Compound	Space group	System	Method	ΔEf [eV]
monoclinic Ba3PtZrSe2S4	P21/c, monoclinic	neutral vacant Ba site, Ba-rich	ML-r2SCAN	6.60